Estimates, from a fitted model

# ML-estimated bandgap [eV]; ML-estimated shear modulus [GPa]; ML-estimated high-frequency dielectric constant; ML-estimated Young's modulus [GPa]
RbBr0.92Cl0.08 6.99 6.6 2.3 16.9
TlBiAs2Se6 0.97 13 13 33.6
La5Cu5.697Ba0.633S7O4 2.57 43 6.7 106
Ca0.99Nd0.01SnO3 [Pnma] 4.53 90 3.8 215
Na6Si2S7 3.69 13 3.7 32.9
Si0.97Te0.03C 2.36 180 6.7 407
K2Cu4Se3 1.26 16 7.1 42.0
CaSe0.37S0.63 4.11 40 4.7 95
Rb0.8K0.2MnP 1.13 20 7.0 48.1
CdTe0.05S0.95 2.29 17 5.3 47.5
K0.15Tl0.85BiTe2 0.20 19 27 46.8
K0.08Ag0.92RhO2 1.67 39 8 104
K4PdS8Ta2 1.90 13 4.7 32.1
Sr0.9La0.1TiO3 3.27 100 5.3 253
TlCu2AsS4 [I-42m] 1.40 25 9 64
Eu2SmGaTe5 0.94 19 9 47.2
Ba4CsGa5Se12 [P-421c] 2.60 15 5.2 38.7
CsNdZnS3 3.23 18 4.7 46.2
BSeTe0.95S0.05 1.48 13 7.7 31.5
Tl2Se3Si 1.74 8 7.5 22.0
Ba2As0.86Bi1.14Se5 1.12 20 10 50
magnesium bromate (Mg(BrO3)2) 5.49 17 3.0 42.2
Li0.7Cu0.3TbSe4 1.13 24 9 60
BaTiN2 1.64 49 7.0 129
LiCa6Ta3Ga4O20 4.63 69 3.8 177
InO6PSr2 4.60 72 3.4 181
Cs4Sc5B4I3O23 4.21 31 3.3 80
Nd4Ti4H4SO19 3.58 45 4.0 121
FeSe0.16S0.84 0.66 33 11 85
LiTb3S5 2.35 36 6.5 89
K4Tl2Hg5Te8 1.23 9 8 23.6
CdGaGeN3 2.46 80 5.3 212